Estimated by a model fitted to DFT

crystal	functional	remark	interfacial work of separation [J m-2]
P4/mmm CoPt(101) on P63/mmc MoTe2(0001)	ML-predicted r2SCAN+rVV10	this method failed a lab check: work of separation	1.16
InGaN2(010) (Pmc21) [wurtzite (10-10)] covered by HfW2(100) (Fd-3m)	ML-predicted r2SCAN+rVV10	this method failed a lab check: work of separation	3.95
YbHg(110) (Pm-3m) covered by Ti3InN(110) (Pm-3m)	ML-predicted r2SCAN+rVV10	-	2.47
Pm-3m LaCd(110) on Fm-3m CaF2(110)	ML-predicted r2SCAN+rVV10	this method failed a lab check: work of separation	1.37
P63/mmc Cd(10-10) on C2 Ni5Ge3(100)	ML-predicted r2SCAN+rVV10	-	2.35
P63/mmc Ta2GaC(0001) on F-43m BP(111)B	ML-predicted r2SCAN+rVV10	this method failed a lab check: work of separation	3.83
Cs2O(0001) (R-3m) covered by BaSe3(101) (P-421m)	ML-predicted r2SCAN+rVV10	-	0.32
Al(110) (Fm-3m) covered by NbIr3(111) (Pm-3m)	ML-predicted r2SCAN+rVV10	-	4.05
P63/mmc Hf(10-10) on P63/mmc Os(0001)	ML-predicted r2SCAN+rVV10	-	5.27
Pm-3m ScAl3(111) on R-3 NaBiO3(0001)	ML-predicted r2SCAN+rVV10	this method failed a lab check: work of separation	6.24
Nb5Si3(100) (I4/mcm) covered by HfB12(100) (Fm-3m)	ML-predicted r2SCAN+rVV10	-	5
ZnSnSb2(110) (I-42d) covered by RbSmS2(10-14) (R-3m)	ML-predicted r2SCAN+rVV10	-	0.47
NiMnSb(111) (F-43m) covered by ScB2(0001) (P6/mmm)	ML-predicted r2SCAN+rVV10	-	4.35
PtIn2(110) (Fm-3m) covered by HoTl(100) (Pm-3m)	ML-predicted r2SCAN+rVV10	-	2.57
MnTiO3(01-12) (R-3) covered by YMg(110) (Pm-3m)	ML-predicted r2SCAN+rVV10	this method failed a lab check: work of separation	2.35
Cu2ZnGeS4(001) (I-42m) covered by TiAl3(112) (I4/mmm)	ML-predicted r2SCAN+rVV10	this method failed a lab check: work of separation	1.48
P-421c Pd4S(100) on P4/mmm NbRu(111)	ML-predicted r2SCAN+rVV10	-	4.48
Pnma Sb2S3(100) on I-42d CaGeN2(001)	ML-predicted r2SCAN+rVV10	-	0.85
Bi2O2Se(103) (I4/mmm) covered by Tb2O2Te(103) (I4/mmm)	ML-predicted r2SCAN+rVV10	-	1.37
ZrB2(11-20) (P6/mmm) covered by MoGe2(101) (Pnma)	ML-predicted r2SCAN+rVV10	-	3.84
CaB2O4(001) (Pbcn) covered by Ni(100) (Fm-3m)	ML-predicted r2SCAN+rVV10	this method failed a lab check: work of separation	0.87
Fm-3m K2O(110) on P63/mmc LiO(11-20)	ML-predicted r2SCAN+rVV10	-	1.43
Im-3m Nb(111) on P63/mmc Sr(0001)	ML-predicted r2SCAN+rVV10	-	1.82
I4/mmm La2BiO2(101) on Fm-3m CoSi2(110)	ML-predicted r2SCAN+rVV10	-	1.64